Predictions of a model fitted to DFT (not first-principles results):

formula & space group & case & functional & remark & result \\
\hline
BiCu$_{3}$Cr$_{4}$S$_{12}$ & Im$\bar{3}$ & - & ML-r2SCAN+U & - & B$_{0}$ 95 GPa \\
BaCa$_{5}$Te$_{6}$ & C2/m & La$_\text{Ba}$ center & ML-r2SCAN+rVV10 with HSE06 band edges & further charges may be stable & (1+/0) thermodynamic transition level above the valence band edge 2.24 eV \\
film of SiSe$_{2}$ (110) [Ibam] on Cu (111) [Fm$\bar{3}$m], lattice match 4 & - & - & ML-r2SCAN+rVV10 & this method failed a lab check & work of separation W$_{sep}$ 0.72 J m⁻² \\
InGa$_{3}$N$_{4}$ & Cm & Sn$_\text{In}$ center & ML-HSE & further charges may be stable & (1+/0) thermodynamic transition level above the valence band edge 2.17 eV \\
amorphous Ge–Se–S (41 at.% Ge, 21 at.% Se and 38 at.% S) & - & - & ML-r2SCAN with HSE06's shift & a learned potential made the glass; this method failed a lab check & estimated optical band gap E$_{g}$ from the Tauc plot 1.55 eV \\
LaGeO3Cl & C2/m, monoclinic & - & ML-r²SCAN & - & estimated electronic band gap 4.78 eV \\
CdGeS2O & R-3 & - & ML-r²SCAN & - & static ε$_{r}$ 9.8 \\
Nb$_{5}$Co$_{2}$Ge$_{4}$ & P$\bar{4}$3n & - & ML-r²SCAN & - & shear modulus 91 GPa \\
K$_{2}$CdCu$_{4}$S$_{4}$ & Ibam & - & ML-r²SCAN & - & B$_{0}$ 32.7 GPa \\
OsSi$_{2}$S$_{2}$ & P2$_{1}$/c & (001) surface plane & ML-r²SCAN & - & ionisation energy 5.24 eV \\
TiTaN$_{2}$ & Pnma & (001) surface plane & ML-r²SCAN & - & work function φ 3.72 eV \\
SiGeIr2Ru2 & Pm & - & ML-r²SCAN & - & formation energy per atom -0.29 eV per atom \\
La3Sn7 on AlN(0001) & - & - & ML-r²SCAN & - & interface energy E$_{int}$ 1.39 J m⁻² \\
Pb$_{3}$CoSb$_{2}$O$_{9}$ & C2/m & - & ML-r2SCAN+U & - & effective mass of holes 3.9 m_0 \\
YMg (100) [Pm$\bar{3}$m]/Si$_{2}$N$_{2}$O (010) [Cmc2$_{1}$] interface & - & - & ML-r2SCAN+rVV10 with HSE06 band edges & this method failed a lab check & Φ$_{Bn}$ 3.00 eV \\
amorphous TaSiLaO$_{x}$ (Ta:Si:La = 44:39:17) & - & - & an ML model of a learned potential & - & ρ 5.27 g cm⁻³ \\
ScTi4Te8 & R-3m & - & ML-r2SCAN+rVV10 & - & B$_{0}$ 44.1 GPa \\
Cr$_{2}$AlB$_{2}$ MAB phase & - & (001) surface plane & ML-r²SCAN & - & work function φ 4.12 eV \\
Pr2ZnAg10Pt6 & I4/m & - & ML-r²SCAN & - & B$_{0}$ 127 GPa \\
ZnSrO$_{2}$ & P2$_{1}$/m & - & ML-r2SCAN+U and HSE06 & - & high-frequency dielectric constant 3.46 \\
β-Al$_{0.5}$In$_{0.5}$GaO$_{3}$/β-Al$_{1.25}$In$_{0.5}$Ga$_{0.25}$O$_{3}$ heterojunction on a (010) β-Ga$_{2}$O$_{3}$ substrate & - & - & an ML model of a dielectric-dependent hybrid+SOC & this method failed a lab check & electron barrier from β-Al$_{0.5}$In$_{0.5}$GaO$_{3}$ into β-Al$_{1.25}$In$_{0.5}$Ga$_{0.25}$O$_{3}$ 0.53 eV \\
CaTi$_{2}$O$_{2}$(PO$_{4}$)$_{2}$ & P2$_{1}$/c & - & ML-r²SCAN & without LO-TO splitting & highest optical phonon frequency at Γ 1160 cm^-1 \\
amorphous P-Hf-La-O-N (cation ratio P:Hf:La = 36:33:31, N/(N+O) = 0.2) & - & - & ML-r2SCAN+rVV10 & a learned potential made the glass & ρ 6.09 g cm⁻³ \\
BaCa$_{2}$ZnO$_{4}$ & Cmcm & - & ML-r2SCAN+U & - & estimated electronic band gap 3.60 eV \\
amorphous Zr-Hf-Al-O-N (cation ratio Zr:Hf:Al = 50:35:15, N/(N+O) = 0.4) & - & - & ML-r2SCAN with HSE06's shift & a learned potential made the glass; this method failed a lab check & estimated optical band gap E$_{g}$ from the Tauc plot 3.34 eV \\
YF$_{3}$ & Pmmn & (010) surface plane, from the bulk band edges & ML-r²SCAN & - & ionisation energy 9.49 eV \\
Pt (111) bonded to LaAlO$_{3}$ (10$\bar{1}$4) & - & - & ML-r2SCAN+rVV10 with HSE06 band edges & - & Φ$_{Bn}$ 2.38 eV \\
GaTa on amorphous SiO2 & - & - & ML-r²SCAN & a learned potential made the glass; this method failed a lab check & metal gate effective work function 4.34 eV \\
RbLiPbO$_{3}$ & Pmc2$_{1}$ & (010) surface plane & ML-RPBE & - & hydrogen adsorption energy calculated with the RPBE functional -0.95 eV \\
amorphous Ta44Ti31La25 oxide & - & - & ML-r²SCAN & a learned potential made the glass & estimated gap with tail states 3.39 eV \\
Ca$_{16}$FeIn$_{7}$O$_{32}$ & C2 & - & ML-r2SCAN+U & - & shear modulus 53 GPa \\
ZrFe$_{2}$CP & Cmcm & neutral V$_\text{Fe}$ center, at the Fe-rich extreme & ML-r²SCAN & - & energy of formation 1.18 eV \\